formula & space group & theory & result \\
\hline
BaTa4O6 & P4/mmm & ML-r²SCAN & orientation-averaged linear expansion coefficient α(300 K) 6 ppm/°C \\
triclinic Ti$_4$ZrThK$_4$O$_{14}$ & P$\bar{1}$ & ML-PBEsol+U & optical dielectric constant 4.3 \\